- trigonal Ba₆Hf₃Mn₃V₂Pd₁₂ [P31m]: ML-DFT (r2SCAN) bulk modulus 55 GPa
- Ge/InₓGa₁₋ₓAs (x = 0.25) on a (001) Si substrate: ML-HSE06 with spin–orbit coupling (remark: this method failed a lab check) hole barrier from the first layer into the second 0.48 eV
- K solute in Ti at 550 K: ML-DFT (r2SCAN) free energy of segregation to grain boundaries -0.53 eV
- monoclinic Cs₅NdSe₄ (001) surface [C2/m]: ML-DFT (r2SCAN) (remark: 4f levels left out) ionization potential 2.64 eV
- orthorhombic KSrFe₃O₆ (101) surface [C222₁]: ML-DFT (r2SCAN) adsorption energy of N by r2SCAN 1.39 eV
- Y9Sn4S10 [Cm]: ML-DFT (r2SCAN) energy of formation -1.92 eV per atom
- rhombohedral AgKBr₂ [R3̄m]: ML-r²SCAN+rVV10 mean electron mass 0.35 electron masses
- Fd-3m CoAl2O4(110) on P21/c As2S3(010): ML-r²SCAN+rVV10 with HSE06 band edges valence offset (film less substrate) -0.55 eV
- trigonal Sc₉Si₃O₂ (101̄0) surface [P3̄m1]: ML-r²SCAN+rVV10 work function 3.40 eV
- monoclinic BaBiAlSe₄ [C2/m], migration of the Ba vacancy, ion charge: 2, path: the easiest: ML-r²SCAN+rVV10 on a learned potential's paths migration barrier 1.03 eV
- rhombohedral BaAl₂Sb₂O₇ [R32], K substitutional on Ba (KBa): ML-DD-RSH-CAM (remark: further charges may be stable) transition level above valence band (0/-1) 1.44 eV
- triclinic Nd₈BiCr₇O₂₄ [P1̄]: ML-r²SCAN+U bulk modulus 185 GPa
- orthorhombic LiCHN₄·H₂O [Pmma]: ML-r²SCAN+rVV10 mean electron mass 2.44 electron masses
- hexagonal Ti₃In₃GaSi₁₁Rh₃ [P6̄2m]: ML-DFT (r2SCAN) predicted band gap 0.00 eV
- trigonal KWIrO₆ [P3̄1c]: ML-hybrid DFT (HSE06) predicted band gap 1.23 eV
- rhombohedral Cu₇Sn₆ (0001) surface [R3̄m]: an ML model of the study of adsorption in HSE06+D4 (starting from r²SCAN's structures) adsorption energy of F by HSE06+D4 -0.21 eV
- amorphous Si51Sr49 oxynitride with 10% N: ML-DFT (r2SCAN) (remark: a learned potential made the glass) formation energy -2.96 eV/atom
- Pnma PtSi(101) on P6/mmm ZrB2(10-11): ML-r²SCAN+rVV10 (remark: this method failed a lab check) work of separation 3.20 J/m²
- Pnma LaGaO3(001) on I41/amd ThSiO4(100): ML-r²SCAN+rVV10 with HSE06 band edges valence offset (film less substrate) 0.41 eV
- Zr₀.₅₅Sc₀.₄₅O₁.₇₈ glass: ML-DFT (r2SCAN) (remark: a learned potential made the glass) static dielectric constant 22.8
- cubic RhSbSe [P2₁3], Cl substitutional on Se (ClSe): ML-DD-RSH-CAM (remark: further charges may be stable) transition level above valence band (+1/0) 1.05 eV
- Pm3̄m ScAl₃(111)/Fd3̄m MgRh₂O₄(100) stack: ML-r²SCAN+rVV10 with HSE06 band edges (remark: this method failed a lab check) electron barrier 1.51 eV
- hexagonal RhSn₂Zn₃ (101̄2) surface [P6/mmm]: ML-DFT (r2SCAN) work function 4.29 eV
- K0.5Ag0.5NbO3/KTa0.75Nb0.25O3 on PbTiO3(001): an ML model of a dielectric-dependent hybrid with spin–orbit coupling (remark: this method failed a lab check) electron barrier from the first layer into the second 0.31 eV
- silicon aluminum barium oxynitride glass (Si₀.₅₃Al₀.₂₉Ba₀.₁₈O₀.₉₀₈N₀.₅₁₁): ML-r²SCAN+rVV10 (remark: a learned potential made the glass) density 3.46 g/cm³
- Ca(001) on CaWO4(112) (scheelite structure): ML-r²SCAN+rVV10 with HSE06 band edges electron barrier 0.61 eV
- Cu2MgSiSe2S2 [Fmm2], at 300 K: ML-DFT (r2SCAN) isotopically pure lattice thermal conductivity 5.1 W/(m K)
- CaTa18Sn2S24 [Pmm2], neutral S vacancy, S-rich: ML-DFT (r2SCAN) defect formation energy 3.12 eV
- BaSi on an a-HfO₂ substrate: ML-DFT (r2SCAN) (remark: a learned potential made the glass; this method failed a lab check) effective work function 3.30 eV
- Ti4Si2CN [P-3m1]: ML-DFT (r2SCAN) shear modulus 130 GPa
- monoclinic Sr₃Mg₂TaGaO₁₂ [Cc]: ML-r²SCAN+U bulk modulus 113 GPa
- Fm3̄m YH₂(111)/P3₂21 SiO₂(011̄1) stack: ML-r²SCAN+rVV10 with HSE06 band edges (remark: this method failed a lab check) electron barrier 2.37 eV